{"compound": "a-N0.8Al0.2O2.3/4H-SiC", "method": "ML-r2SCAN with hybrid band edges", "remark": "a learned potential made the glass; this method failed a lab check", "conduction-edge offset (barrier for electrons) [eV]": 1.93}